Properties predicted by machine learning for known or invented materials

When Ti4Nb10Fe3Ag (space group C2, No. 5) is calculated with ML-PBEsol, the E_f is 0.0 eV/atom.
When the BiScO3–KSb0.5Ta0.5O3 heterointerface, pseudomorphic on BaSnO3(001) is calculated with an ML model of a dielectric-dependent hybrid+SOC (remark: this method failed a lab check), the VBO (BiScO3 − KTa0.5Sb0.5O3) is 0.8 eV.
We ran ML-r2SCAN+rVV10 with HSE06 band edges on yttrium replacing cadmium (Y_Cd) in CdIn2GeAs4 (space group I-42m, No. 121) (in the growth that favours it most) (remark: further charges may be stable) and found that its ΔHf (EF = E_VBM + Eg/2) is 1.5 eV.
When the (20-21) surface plane of Ag2ReCl6 (space group P-31c, No. 163) is calculated with ML-r2SCAN+rVV10, the E_vac − E_VBM is 6.5 eV.
We ran ML-r2SCAN+rVV10 on Ca3SnI2 (space group Fddd) and found that its isotope-pure κph at T = 300 K, averaged over directions (BTE, r2SCAN) is 0.9 W/(m·K).
We ran ML-r2SCAN+rVV10 on a dilute Si impurity in As (space group Cmce, No. 64) and found that its heat of solution ΔH_sol from the pure element is 0.4 eV.
When the amorphous SiO2/HfO2 interface modified by an oxide layer of 75 at.% Na and 25 at.% In on a cation basis is calculated with ML-r²SCAN (remark: a learned potential made the glass; this method failed a lab check; the HfO2 is largely crystalline), the threshold-voltage change (ΔVTH) is -1.33 V.
We ran ML-r2SCAN+rVV10 on a RbH(110)/Sc2Se3(001) junction, fit 2 (remark: this method failed a lab check) and found that its separation work is 1.0 J m⁻².